Estimates, from a fitted model

# ML-estimated band gap [electron volts]; ML-estimated average volume per atom [Å^3]
Al₀.₂₈Ga₀.₇₂N = 3.99, 11.2
K₄CuSb₂Cl₁₂ = 1.52, 28
Na2Be0.8Zn0.2Si2O6 = 6.33, 12.3
YSO = 2.65, 17.2
RbZn2BI2O3 = 5.34, 25
Li0.7Cu1.3ZnSnS4 = 1.74, 20
MgTa2Se6 = 0.59, 23
GaKTe₂ = 1.65, 32
CsNi₂B₃O₇ = 3.69, 12.7
K₂CuH₈C₂O₁₀ = 3.56, 10.4
Tl₂Sb₄S₇ (C2/c) = 1.65, 26
Dy3Pr0.1Al0.4SiS7 = 2.56, 21
La0.2Gd0.8SbO4 = 4.13, 13.5
Y₁.₇₉In₀.₂₁O₃ = 5.33, 14.6
BaAl₂Se₄ = 4.19, 28
Sr₂Bi₀.₆Sb₀.₄BSe₅ = 1.67, 26
HLiMnO5Se = 2.97, 11.2
Zn₃P₆IrPbAu₆ = 0.66, 18.4
Cs₀.₃₃Rb₀.₆₇PbI₃ = 1.96, 44
CuAl₂V₃S₈ = 0.86, 17.4
ZnCu₂BaSe₄ (I222) = 1.35, 24
K2LiAsS4 = 2.96, 25
Nd₀.₈Sm₀.₂H₃S₂O₉ = 7.13, 11.7
P₀.₉V₀.₁Pb₂IO₇ = 3.44, 15.5
Ba₂SbAsS₅ = 1.95, 28
Cd₃Be₀.₄Mg₀.₆Te₄ (I4̄2m) = 1.94, 32
Na₀.₉₈La₀.₀₂Ta₃Bi₄O₁₂ = 3.44, 13.9
AsH2LaO5 = 5.43, 11.7
Er₀.₂Sm₀.₈TaO₄ = 4.80, 12.7
Zn₀.₃₅Ni₀.₆₅O = 3.51, 9.5
Rb₀.₉₅Cs₀.₀₅H = 4.70, 28
KCu0.15Ag1.85SbS4 = 2.18, 25